# Machine-learning estimates for materials that may not exist (not simulated directly)

ML-DFT (r2SCAN) run on La₄BiPIrC (space group #186) finished: incompressibility = 69 GPa
ML-DFT (r2SCAN) run on Ca₃PbTi₄O₁₂ (space group #6) finished: incompressibility = 165 GPa
ML-DFT-PBEsol run on V₁₅Sn (space group #10) finished: incompressibility = 189 GPa
ML-DFT (r2SCAN) run on Hf₃Mn₂Co₆GeBi₂Sb₂ (space group #111) finished: incompressibility = 135 GPa
ML-DFT (r2SCAN) run on In₅Co₄Pt (space group #123) finished: incompressibility = 119 GPa
ML-r²SCAN+rVV10 run on C₅H₈N₄O₄ (space group #9) finished: incompressibility = 20.2 GPa
ML-DFT (r2SCAN) run on CrTiO4(SO4) (space group P1) finished: incompressibility = 31.7 GPa
ML-DFT (r2SCAN) run on PdBeCuZn (space group #216) finished: incompressibility = 157 GPa